Ca4I4Sn (C2/m) / ML-r2SCAN+SOC / valence spin splitting coefficient α 0.0000 eV Å
AgMg(110) bonded to lithium phosphate (010) / ML-r2SCAN+rVV10 / spacing 2.47 Å
Ga2Te3 (Cc), Fe incorporated on the Ga sublattice / ML-r2SCAN+rVV10 with HSE06 band edges (remark: further charges may be stable) / transition level below conduction band (0/-1) 1.09 eV
O3Rb2SU (Cmmm) / ML-r2SCAN+rVV10 shifted to the HSE06 gap / refractive index at 589 nm 2.10
AlCl4Cu (P-42c), H interstitial / ML-DD-RSH-CAM (remark: further charges may be stable) / transition level below conduction band (0/-1) 3.09 eV
InMo3 (Pm-3n) / ML-r2SCAN / vibrational free energy (600 K) -136 meV/atom
orthorhombic calcium zirconate (010)/rhombohedral bismuth telluride (0001) / ML-r2SCAN+rVV10 / shortest distance across 3.14 Å
P63mc ZnO(11-20) on R-3m NaInSe2(10-14) / ML-r2SCAN+rVV10 / shortest distance across 2.22 Å
F2GdMo2O8Sm (P1) / ML-r2SCAN / highest longitudinal phonon frequency at gamma 993 cm-1
AgBSeTe (Cc) / ML-r2SCAN and r2SCAN+rVV10 / highest polar longitudinal frequency 637 cm-1
B2O3 (C2/m) / ML-r2SCAN shifted to the HSE06 gap / refractive index at long wavelengths 1.60
B6ReVW (R-3m), (0001) slab / ML-r2SCAN / tensile surface stress averaged over directions 1.78 N/m
AuHfSrV4 (P3m1) / ML-r2SCAN / states at the Fermi level 0.74 per eV per atom
VW8 (I4/mmm) / ML-r2SCAN / colour CIELAB (L*) 79.1
O4SSi (Pnma) / ML-HSE06 / electronic polarisability 6.03 Å³ per formula unit
AlCa2CuNi5P3 (P4mm) / ML-r2SCAN / interband ε2 (1.25 eV) 17.4